ML-r2SCAN+rVV10 with HSE06 band edges predicts that the NbSe2/WS2 monolayer junction (remark: this method failed a lab check) has an electron barrier of 1.75 eV.
ML-r2SCAN+rVV10 with HSE06 band edges gives the Mo (100)/GaS monolayer junction (remark: this method failed a lab check) an electron barrier of 1.46 eV.
ML-r2SCAN+rVV10 with HSE06 band edges predicts that the CuZn (110)/GaTe monolayer junction (remark: this method failed a lab check) has an electron barrier of 0.58 eV.
ML-r2SCAN+rVV10 with HSE06 band edges gives the Sn (101)/SnS2 monolayer junction (remark: this method failed a lab check) an electron barrier of 0.19 eV.
ML-r2SCAN+rVV10 with HSE06 band edges predicts that monolayer HfSe2 on TiN(100) (remark: this method failed a lab check) has an electron barrier of 0.14 eV.
ML-r2SCAN+rVV10 with HSE06 band edges predicts that the NiTe2/BiOBr monolayer junction (remark: this method failed a lab check) has an electron barrier of -0.15 eV.
ML-r2SCAN+rVV10 with HSE06 band edges gives monolayer MoSi2N4 on RhTe2 (remark: this method failed a lab check) an electron barrier of 1.43 eV.
ML-r2SCAN+rVV10 with HSE06 band edges predicts that the Al (110)/BiOCl monolayer junction (remark: this method failed a lab check) has an electron barrier of -0.41 eV.
ML-r2SCAN+rVV10 with HSE06 band edges predicts that the Re (0001)/MoTe2 monolayer junction (remark: this method failed a lab check) has an electron barrier of 0.60 eV.
ML-r2SCAN+rVV10 with HSE06 band edges gives the Ta (111)/GeSe monolayer junction (remark: this method failed a lab check) an electron barrier of 1.17 eV.
ML-r2SCAN+rVV10 with HSE06 band edges predicts that monolayer TiS3 on Pd(100) (remark: this method failed a lab check) has an electron barrier of 0.30 eV.
ML-r2SCAN+rVV10 with HSE06 band edges predicts that the RuO2 (110)/MoSe2 monolayer junction (remark: this method failed a lab check) has an electron barrier of 1.40 eV.